Au2 F6 O2 (space group Ibam) was studied in ML-r²SCAN+rVV10, where its vibrational free energy (100 K) equals 47.4 meV/atom.

Within ML-DFT (r2SCAN), FeSn2 (iron distannide) (space group Fm-3m) is found to have a vibrational free energy (100 K) of 17.7 meV/atom.

Within ML-DFT (r2SCAN), B2 Mg2 Rh5 V1 (space group P4/mbm) is found to have a vibrational free energy (100 K) of 45.5 meV/atom.

Within ML-r²SCAN+U, NiSeO4 (nickel(II) selenate) (space group P-1) is found to have a vibrational free energy (100 K) of 73.6 meV/atom.

Within ML-r²SCAN+U, AgFe(SeO4)2 (space group P21/c) is found to have a vibrational free energy (100 K) of 66.8 meV/atom.

Within ML-r²SCAN+rVV10, Ga1 Sb1 Sr1 (space group Pnma) is found to have a vibrational free energy (100 K) of 13.0 meV/atom.

Ba1 Ge8 P8 Sr3 (space group P42mc) was studied in ML-r²SCAN+rVV10, where its vibrational free energy (100 K) equals 31.1 meV/atom.

La1 O12 Se3 Tb1 (space group R-3c) was studied in ML-DFT (r2SCAN), where its vibrational free energy (100 K) equals 66.9 meV/atom.

Within ML-DFT (r2SCAN), Ge3 Sr1 (space group Pm-3m) is found to have a vibrational free energy (100 K) of 12.0 meV/atom.

Within ML-DFT (r2SCAN), BaBPO5 (barium borophosphate) (space group P3221) is found to have a vibrational free energy (100 K) of 96.3 meV/atom.

Nb16 O23 Sr3 (space group Cmmm) was studied in ML-DFT (r2SCAN), where its vibrational free energy (100 K) equals 58.9 meV/atom.

P10 Sn7 Sr1 (space group P1) was studied in ML-DFT (r2SCAN), where its vibrational free energy (100 K) equals 31.7 meV/atom.

Mo1 O4 Ta1 (space group I41md) was studied in ML-r²SCAN+U, where its vibrational free energy (100 K) equals 66.3 meV/atom.

Lu2 O7 Pd2 (space group Fd-3m) was studied in ML-DFT (r2SCAN), where its vibrational free energy (100 K) equals 67.9 meV/atom.

Within ML-DFT (r2SCAN), Cr1 Se4 Ti1 V1 (space group Cm) is found to have a vibrational free energy (100 K) of 29.7 meV/atom.

Y2Li2Se3O (space group Cm) was studied in ML-DFT (r2SCAN), where its vibrational free energy (100 K) equals 35.7 meV/atom.

Cs3 Na1 S14 Sm3 W2 (space group P-3m1) was studied in ML-DFT (r2SCAN), where its vibrational free energy (100 K) equals 27.0 meV/atom.

B2 Ba1 S4 (space group R-3) was studied in ML-DFT (r2SCAN), where its vibrational free energy (100 K) equals 58.8 meV/atom.

H4 Sr1 Zn1 (space group Cmc21) was studied in ML-DFT (r2SCAN), where its vibrational free energy (100 K) equals 126.8 meV/atom.

CoO2 (space group C2/c) was studied in ML-r²SCAN+U, where its vibrational free energy (100 K) equals 81.6 meV/atom.

Mg2 Se2 Te1 Zn1 (space group Cmc21) was studied in ML-DFT (r2SCAN), where its vibrational free energy (100 K) equals 25.4 meV/atom.

O6 Sr2 V1 Y1 (space group P21/c) was studied in ML-r²SCAN+U, where its vibrational free energy (100 K) equals 53.7 meV/atom.

Within ML-DFT (r2SCAN), G-phase Hf6Co7Al16 is found to have a vibrational free energy (100 K) of 42.3 meV/atom.

Ca3CoPb3O8 (space group I41/a) was studied in ML-r²SCAN+U, where its vibrational free energy (100 K) equals 44.7 meV/atom.

Within ML-r²SCAN+rVV10, SbAs3Te6 (space group R3m) is found to have a vibrational free energy (100 K) of 9.3 meV/atom.

Within ML-r²SCAN+U, Cr1 O8 P2 S1 (space group P21/m) is found to have a vibrational free energy (100 K) of 97.8 meV/atom.

Al16 Hf6 Pt7 (space group Fm-3m) was studied in ML-DFT (r2SCAN), where its vibrational free energy (100 K) equals 35.7 meV/atom.

Co1 Dy6 Te2 (space group P-62m) was studied in ML-r²SCAN+rVV10, where its vibrational free energy (100 K) equals 9.9 meV/atom.

Within ML-DFT (r2SCAN), Ba1 Sn2 Te1 (space group P2) is found to have a vibrational free energy (100 K) of 3.6 meV/atom.

Cu6 La2 Pd1 Si5 Zr1 (space group Pnma) was studied in ML-DFT (r2SCAN), where its vibrational free energy (100 K) equals 31.6 meV/atom.

ZrBr4 (zirconium(IV) bromide) (space group P2/c) was studied in ML-r²SCAN+rVV10, where its vibrational free energy (100 K) equals 13.1 meV/atom.

Mg14 Ni1 O16 V1 (space group P4/mmm) was studied in ML-r²SCAN+U, where its vibrational free energy (100 K) equals 72.6 meV/atom.